Estimates for ideal, clean interfaces

Calculations on the orthorhombic ZrPtGe(001)/orthorhombic AuSn<sub>4</sub>(010) interface with surrogate r2SCAN+rVV10 yield a work of separation per unit area of 2.16 J/m^2.
Calculations on the cubic LiBr(100)/trigonal SnS<sub>2</sub>(0001) interface with surrogate r2SCAN+rVV10 yield a work of separation per unit area of 0.17 J/m^2.